Approximate values from a learned model for real and hypothetical materials (not calculations)

When a-Ta0.83H0.17 (density 2.066 g/cm³) is calculated with ML-r2SCAN+rVV10 (remark: a learned potential made the glass), the ΔE_form is 0.16 eV per atom. When monoclinic Cs3NpPb2S6 (C2/m) is calculated with ML-r2SCAN+rVV10, the formation energy from the elements is -1.29 eV per atom. When a neutral missing Ru atom in monoclinic BiRuTe (P21/c) (Ru-rich) is calculated with ML-r2SCAN meta-GGA, the E_f is 1.82 eV. When a Sb dopant on a Sn site in orthorhombic zinc orthostannate (Zn2SnO4) (Imma) is calculated with ML-r2SCAN with HSE06 band edges (remark: further charges may be stable), the transition level ε(+1/0) measured from the VBM is 2.81 eV. We ran ML-HSE06 with spin–orbit coupling on In0.5Ga0.5As0.8125P0.1875/In0.375Al0.3125Ga0.3125As on InAs0.6875P0.3125(110) (remark: this method failed a lab check) and found that its electron barrier from In0.5Ga0.5As0.8125P0.1875 into In0.375Al0.3125Ga0.3125As is 0.23 eV. When monoclinic Br15FeK3Ni3Zr (031) (Pm) is calculated with ML-r2SCAN+rVV10, the E_vac − E_VBM is 5.81 eV. When monoclinic C15H13NS (Cc) is calculated with ML-r2SCAN+rVV10, the effective mass of electrons is 5.4 m₀. We ran ML-r2SCAN meta-GGA on trigonal Hf8Hg3N8Pd (P-3m1) and found that its formation energy from the elements is -1.47 eV per atom. We ran ML-HSEsol on Zr2CuScO4 (P-3m1) and found that its predicted VBM–CBM gap is 1.02 eV. When the In0.25Ga0.75As0.3125Sb0.6875–In0.125Al0.0625Ga0.8125Sb heterointerface on GaSb(001) is calculated with ML-HSE06 with spin–orbit coupling (remark: this method failed a lab check), the electron barrier from In0.25Ga0.75As0.3125Sb0.6875 into In0.125Al0.0625Ga0.8125Sb is 0.38 eV. When a-LuLaOxNy (Lu:La = 95:5, O:N = 65:35) is calculated with ML-r2SCAN with HSE06's shift (remark: a learned potential made the glass; this method failed a lab check), the predicted Tauc gap energy ET is 3.22 eV. When a-Ga0.81Zr0.16Ba0.03O1.565 is calculated with ML-r2SCAN meta-GGA (remark: a learned potential made the glass), the dielectric constant κ (static) is 12.9. We ran ML-r2SCAN+U, with HSE06's ε∞ on monoclinic manganese selenate (MnSeO4) (C2/m) and found that its static dielectric constant κ is 8.2. When ScZr2P2 (P4/mbm) is calculated with ML-HSE06 hybrid DFT, the predicted VBM–CBM gap is 0.00 eV. When the Hg0.375Zn0.625S–Ge heterointerface on GaAs(001) is calculated with ML-HSE06 with spin–orbit coupling (remark: this method failed a lab check), the electron barrier from Hg0.375Zn0.625S into Ge is 0.44 eV. We ran ML-r2SCAN meta-GGA on the (101) surface of CrFeSi2 (P21) and found that its WF is 4.74 eV.